Compound; Symmetry; Case; Theory; Remark; Result
amorphous SiAlBON (19.7 at.% Si, 13.2 at.% Al, 8.2 at.% B, 33.6 at.% O and 25.3 at.% N); -; -; ML-r2SCAN with HSE06's shift; "a learned potential made the glass; this method failed a lab check"; predicted Eg (Tauc) 5.23 eV
Ba2SiS8O28; P21/c; Si on Ba's site; ML-r2SCAN with HSE06 band edges; further charges may be stable; donor level (0/+) above Ev 2.47 eV
Bi2NdPt2; P4/nmm, tetragonal; -; ML-r2SCAN; -; bare plasma frequency ωpl 3.75 eV
Ge2NO4V; I-4m2, tetragonal; -; ML-r2SCAN+U, with HSE06's ε∞; -; static dielectric constant 10.7